Approximate values from a learned model for real and hypothetical materials (not first-principles results):

We ran ML-r2SCAN+rVV10 with HSE06 band edges on 1L WSi2N4/Re(0001) (remark: this method failed a lab check) and found that its Schottky barrier to the conduction band is 0.9 eV.

When 1L SnS/RuAl(110) is calculated with ML-r2SCAN+rVV10 with HSE06 band edges (remark: this method failed a lab check), the Schottky barrier to the conduction band is 0.9 eV.

We ran ML-r2SCAN+rVV10 with HSE06 band edges on 1L SnS2/Re(0001) (remark: this method failed a lab check) and found that its Schottky barrier to the conduction band is 0.8 eV.

We ran ML-r2SCAN+rVV10 with HSE06 band edges on 1L WSi2N4/Pt3Sn(111) (remark: this method failed a lab check) and found that its Schottky barrier to the conduction band is 1.6 eV.

When 1L GaSe/Nb2CS2 is calculated with ML-r2SCAN+rVV10 with HSE06 band edges (remark: this method failed a lab check), the Schottky barrier to the conduction band is 2.2 eV.

We ran ML-r2SCAN+rVV10 with HSE06 band edges on 1L ZrSe2/Ag(110) (remark: this method failed a lab check) and found that its Schottky barrier to the conduction band is 0.2 eV.

We ran ML-r2SCAN+rVV10 with HSE06 band edges on 1L WS2/WSi2(110) (remark: this method failed a lab check) and found that its Schottky barrier to the conduction band is 0.5 eV.

When 1L SnSe2/TaN(110) is calculated with ML-r2SCAN+rVV10 with HSE06 band edges (remark: this method failed a lab check), the Schottky barrier to the conduction band is 0.2 eV.

We ran ML-r2SCAN+rVV10 with HSE06 band edges on 1L Sb2Te3/Ru(11-20) (remark: this method failed a lab check) and found that its Schottky barrier to the conduction band is -0.1 eV.

We ran ML-r2SCAN+rVV10 with HSE06 band edges on 1L PbI2/Pd(110) (remark: this method failed a lab check) and found that its Schottky barrier to the conduction band is 0.9 eV.

When 1L InSe/Mo(110) is calculated with ML-r2SCAN+rVV10 with HSE06 band edges (remark: this method failed a lab check), the Schottky barrier to the conduction band is 1.0 eV.

We ran ML-r2SCAN+rVV10 with HSE06 band edges on 1L PdSe2/Cu(110) (remark: this method failed a lab check) and found that its Schottky barrier to the conduction band is 0.9 eV.

We ran ML-r2SCAN+rVV10 with HSE06 band edges on monolayer HfSe2 on Bi(0001) (remark: this method failed a lab check) and found that its Schottky barrier to the conduction band is 0.2 eV.

We ran ML-r2SCAN+rVV10 with HSE06 band edges on 1L PtSe2/AuAl2(111) (remark: this method failed a lab check) and found that its Schottky barrier to the conduction band is 0.9 eV.

We ran ML-r2SCAN+rVV10 with HSE06 band edges on monolayer MoSi2N4 on HfSiS (remark: this method failed a lab check) and found that its Schottky barrier to the conduction band is 1.2 eV.

We ran ML-r2SCAN+rVV10 with HSE06 band edges on 1L GaSe/Ta2Se (remark: this method failed a lab check) and found that its Schottky barrier to the conduction band is 0.5 eV.

We ran ML-r2SCAN+rVV10 with HSE06 band edges on monolayer SnS on NiSi2(110) (remark: this method failed a lab check) and found that its Schottky barrier to the conduction band is 1.1 eV.

We ran ML-r2SCAN+rVV10 with HSE06 band edges on monolayer PdSe2 on Nb2CS2 (remark: this method failed a lab check) and found that its Schottky barrier to the conduction band is 1.7 eV.

We ran ML-r2SCAN+rVV10 with HSE06 band edges on 1L Sb2Te3/VSe2 (remark: this method failed a lab check) and found that its Schottky barrier to the conduction band is 0.4 eV.

We ran ML-r2SCAN+rVV10 with HSE06 band edges on 1L ZrSe2/Sb(01-12) (remark: this method failed a lab check) and found that its Schottky barrier to the conduction band is 0.2 eV.

When monolayer phosphorene on Pd(110) is calculated with ML-r2SCAN+rVV10 with HSE06 band edges (remark: this method failed a lab check), the Schottky barrier to the conduction band is 0.6 eV.

We ran ML-r2SCAN+rVV10 with HSE06 band edges on 1L PtSe2/NiSi2(111) (remark: this method failed a lab check) and found that its Schottky barrier to the conduction band is 0.8 eV.

When 1L PdSe2/Cu(111) is calculated with ML-r2SCAN+rVV10 with HSE06 band edges (remark: this method failed a lab check), the Schottky barrier to the conduction band is 0.9 eV.

We ran ML-r2SCAN+rVV10 with HSE06 band edges on 1L GeS/Ti(10-10) (remark: this method failed a lab check) and found that its Schottky barrier to the conduction band is 1.1 eV.